Estimated by a model fitted to DFT

crystal  method  remark  result
tetragonal PtS(110) deposited on TiSi2-type RuAl₂(111)  ML-estimated r2SCAN+rVV10  -  work of interfacial separation 2.61 J/m²
cubic BaS(100) deposited on tetragonal Ba₂SnO₄(001)  ML-estimated r2SCAN+rVV10  -  work of interfacial separation 0.43 J/m²
CsCl-type LiTl(100) deposited on hexagonal Ti₂AlC(0001)  ML-estimated r2SCAN+rVV10  -  work of interfacial separation 2.66 J/m²
P63/mmc RhTe(10-10) on P63/mmc Re(10-10)  ML-estimated r2SCAN+rVV10  -  work of interfacial separation 2.68 J/m²
Fm-3m Yb(111) on I4/mcm Ta2Si(112)  ML-estimated r2SCAN+rVV10  -  work of interfacial separation 2.48 J/m²
trigonal SrMg₂As₂(0001) deposited on orthorhombic La₃TaO₇(110)  ML-estimated r2SCAN+rVV10  -  work of interfacial separation 0.92 J/m²
P-3m1 Sc2C(01-11) on C2/m Lu2Si2O7(110)  ML-estimated r2SCAN+rVV10  this method failed a lab check: work of separation  work of interfacial separation 1.32 J/m²
perovskite YScO₃(001) deposited on cubic AlAs(110)  ML-estimated r2SCAN+rVV10  -  work of interfacial separation 2.04 J/m²
orthorhombic NiGe(101) deposited on spinel MgSc₂S₄(110)  ML-estimated r2SCAN+rVV10  this method failed a lab check: work of separation  work of interfacial separation 1.15 J/m²
body-centered tetragonal In(001) deposited on fluorite-type NiSi₂(111)  ML-estimated r2SCAN+rVV10  -  work of interfacial separation 1.43 J/m²
P63/mmc PdTe(10-10) on P4/nmm NdOCl(001)  ML-estimated r2SCAN+rVV10  this method failed a lab check: work of separation  work of interfacial separation 0.22 J/m²
rhombohedral BaSiF₆(101̄0) deposited on scheelite-type HfGeO₄(001)  ML-estimated r2SCAN+rVV10  -  work of interfacial separation 0.56 J/m²
cubic YIr₂(111) deposited on tetragonal MnO₂(101)  ML-estimated r2SCAN+rVV10  this method failed a lab check: work of separation  work of interfacial separation 3.74 J/m²
cubic MgSe(100) deposited on cubic SiGe(110)  ML-estimated r2SCAN+rVV10  -  work of interfacial separation 0.71 J/m²
Pm-3m Pd3Sn(111) on I-42m Zr3GeO8(101)  ML-estimated r2SCAN+rVV10  this method failed a lab check: work of separation  work of interfacial separation 1.24 J/m²
La(111)/AlF₃(112̄0) (rhombohedral trifluoride type)  ML-estimated r2SCAN+rVV10  this method failed a lab check: a work of adhesion's change between two substrates  work of separation (WoS) 0.77 J/m²
tetragonal Zr₂Ni(110) deposited on bcc Ra(110)  ML-estimated r2SCAN+rVV10  -  work of interfacial separation 1.39 J/m²
orthorhombic Ni₂Ge(101) deposited on monoclinic Ir₄Si₅(001)  ML-estimated r2SCAN+rVV10  -  work of interfacial separation 3.62 J/m²
cuprite Cu₂O(110) deposited on tetragonal InGaAs₂(112) [zincblende (110)]  ML-estimated r2SCAN+rVV10  -  work of interfacial separation 1.35 J/m²
cubic BAs(110) deposited on rhombohedral Tl₂O(0001)  ML-estimated r2SCAN+rVV10  -  work of interfacial separation 0.35 J/m²
pyrochlore La₂Zr₂O₇(110) deposited on wolframite InNbO₄(110)  ML-estimated r2SCAN+rVV10  -  work of interfacial separation 1.6 J/m²
Pm-3m VTc(100) on I41/amd Sn(100)  ML-estimated r2SCAN+rVV10  -  work of interfacial separation 3.84 J/m²
P4/nmm InBi(102) on P3221 SiO2(10-10)  ML-estimated r2SCAN+rVV10  this method failed a lab check: work of separation  work of interfacial separation 1.6 J/m²
rhombohedral KPrS₂(101̄4) deposited on rhombohedral KSmS₂(101̄4)  ML-estimated r2SCAN+rVV10  -  work of interfacial separation 1.01 J/m²
fcc Cu(100) deposited on tetragonal LaCuOSe(102)  ML-estimated r2SCAN+rVV10  this method failed a lab check: work of separation  work of interfacial separation 1.25 J/m²
orthorhombic Cu₃Sn(100) deposited on hexagonal Tm(101̄0)  ML-estimated r2SCAN+rVV10  -  work of interfacial separation 2.82 J/m²
Fm-3m Rh(111) on Im-3m W(111)  ML-estimated r2SCAN+rVV10  -  work of interfacial separation 5.51 J/m²
fluorite-type NiSi₂(110) deposited on tetragonal Pt₃Ge(112)  ML-estimated r2SCAN+rVV10  -  work of interfacial separation 3.44 J/m²
tetragonal Ta₂Se(001) deposited on hexagonal TaSi₂(0001)  ML-estimated r2SCAN+rVV10  -  work of interfacial separation 0.89 J/m²
cubic RuAl(111) deposited on rhombohedral LiPb(101̄1)  ML-estimated r2SCAN+rVV10  -  work of interfacial separation 2.94 J/m²
trigonal HfTe₂(0001) deposited on tetragonal ScVO₄(100)  ML-estimated r2SCAN+rVV10  this method failed a lab check: work of separation  work of interfacial separation 0.31 J/m²
bcc W(110) deposited on olivine-type Ca₂GeO₄(100)  ML-estimated r2SCAN+rVV10  this method failed a lab check: work of separation  work of interfacial separation 0.96 J/m²